compound, functional, volumetric mass density [g/cc]
amorphous 73.4SiO2-15.2La2O3-11.4Y2O3 (mol%), an ML model of a learned potential, 3.89
amorphous Sr55Si22Al12Y11 oxide, an ML model of a learned potential, 4.00
amorphous Si67Sc33 oxide, an ML model of a learned potential, 2.61
a-Si30S40Te30, an ML model of a learned potential, 2.80
a-Sb10Si6Te84, an ML model of a learned potential, 5.68
a-Ge16Si22As16Te31Se15, an ML model of a learned potential, 4.37
amorphous 83SiO2-17Al2O3 (mol%), an ML model of a learned potential, 2.31
a-Si16S68Se16, an ML model of a learned potential, 2.14
amorphous 51.8SiO2-20.5Y2O3-18.1MgO-9.6TiO2 (mol%), an ML model of a learned potential, 3.59
a-Ge17Si15As14Se26S28, an ML model of a learned potential, 3.22
amorphous 30.6Sc2O3-50.7SrO-18.7Y2O3 (mol%), an ML model of a learned potential, 4.27
amorphous Sb22Ge17Te61, an ML model of a learned potential, 5.82
amorphous Ta67As33 oxynitride with 21% N, an ML model of a learned potential, 6.03
amorphous 55Y2O3-35.7SiO2-9.3TiO2 (mol%), an ML model of a learned potential, 4.53
amorphous Ta34Mg29Al26As11 oxide, an ML model of a learned potential, 5.13
a-Ge64S36, an ML model of a learned potential, 3.98
amorphous Si58As11Te31, an ML model of a learned potential, 3.98
amorphous 71SiO2-25.2La2O3-3.9Y2O3 (mol%), an ML model of a learned potential, 4.22
a-Sb15Ga7Te60Se18, an ML model of a learned potential, 5.64
amorphous 39.4Y2O3-54MgO-6.6Sc2O3 (mol%), an ML model of a learned potential, 4.33
amorphous 82.5SiO2-11.6MgO-3.2La2O3-2.6Al2O3 (mol%), an ML model of a learned potential, 2.54
amorphous As91Ta9 oxide, an ML model of a learned potential, 3.94
a-As15Sb17S51Te17, an ML model of a learned potential, 4.06
amorphous 35.5Al2O3-58.2MgO-6.4Sc2O3 (mol%), an ML model of a learned potential, 2.99
amorphous As52Y48 oxynitride with 7% N, an ML model of a learned potential, 4.60
amorphous As57La43 oxide, an ML model of a learned potential, 4.90
a-Si0.78Al0.22O1.422N0.312, an ML model of a learned potential, 2.49
a-Si0.65Sr0.25Ta0.1O1.055N0.497, an ML model of a learned potential, 3.77
amorphous 61.4SiO2-32.8SrO-5.8Ta2O5 (mol%), an ML model of a learned potential, 3.68
a-Ge38Sb54Te8, an ML model of a learned potential, 5.61
amorphous 58.9La2O3-19.6Y2O3-21.4TeO2 (mol%), an ML model of a learned potential, 5.56
a-Ge0.54Al0.34Y0.12O1.64N0.086, an ML model of a learned potential, 3.67